Properties predicted by machine learning for materials that may not exist

* Si1−xGex (x = 0.25)/GaP1−xSbx (x = 0.4375) heterojunction, strained to Si0.5Ge0.5 (110): ML-HSE06 with spin–orbit coupling (remark: this method failed a lab check) electron barrier from the first layer into the second 0.18 eV
* monolayer BiOCl on Zn(0001): ML-r²SCAN+rVV10 unrelaxed work of separation 0.28 J/m²
* GaN (space group P63mc), Mn on Ga's site: ML-r²SCAN with HSE06 band edges (remark: further charges may be stable) transition level above valence band (0/-1) 1.92 eV
* B2BaSe4 (space group Cccm, no. 66), (023) surface plane, from the bulk band edges: ML-r²SCAN+rVV10 ionization energy 5.48 eV
* La7Mo7O30 (space group R-3, no. 148): ML-r²SCAN+U shear modulus 55 GPa
* CaLaRh2Al4 (space group Amm2): ML-r2SCAN meta-GGA estimated band gap 0.00 eV
* SSe3Tl3V (space group Cmm2, no. 35): ML-r²SCAN+rVV10 mean electron mass 2.34 m_e
* B8Hf3O24SiSr4 (space group R-3, no. 148): ML-r2SCAN meta-GGA shear modulus 54 GPa